ML-r²SCAN predicts that the (0001) KTiTe₂ surface (P3̄m1, trigonal) has a workfunction of 1.54 eV.
ML-r²SCAN predicts that the (110) Ir₄Pd₅ surface (I4/mmm, tetragonal) has a workfunction of 5.13 eV.
ML-r²SCAN gives the (110) TiNi₂Al₃ surface (P4/mmm, tetragonal) a workfunction of 4.57 eV.
ML-r²SCAN gives the (010) LaB₂N surface (Pbam, orthorhombic) a workfunction of 2.69 eV.